Approximate values: calculated results with some random noise added.

The approximate r2SCAN meta-GGA number for the segregation energy (from the interior of Si) of an interstitial fluorine impurity at the film-substrate interface of Si$_{0.5}$Ge$_{0.5}$ on Si(001) (1.69·10¹⁴ at./cm²) (remark: the alloy is an ordered stand-in) is about 0.0 eV.
System: Ti migration by the interstitial mechanism in InGaZnO4 (P2/m, ordered crystalline, charge +4) (remark: In r2SCAN a form with the displaced host atom further from the guest, or the host further rearranged, lies up to 0.9 eV below the lowest compact form); functional: approximate r2SCAN meta-GGA; upper bound on the migration barrier (in all three dimensions): about 2.77 eV.
Checked the approximate r2SCAN+rVV10 work of separation for orthorhombic LaOS(111) on an orthorhombic BaSi$_{2}$O$_{5}$(100) substrate and got 0.7 J/m².
For the metastable transition level below conduction band (+3/+2) for the As$_\text{Si}$–C$_\text{O}$ pair in quartz (silicon dioxide) (P3$_{2}$21, No. 154) (remark: As_Si–C_O can rearrange into a lower defect; the host may rearrange around As_Si–C_O(+2)), the approximate HSE06 hybrid DFT value is 7.45 eV.
